Surrogate-model predictions

[ML-predicted HSE06] monoclinic HfO2, Fe replacing a Hf atom beside C on the O site (remark: shallow levels aren't counted): +5/+4 level, VBM-referenced = 1.65 eV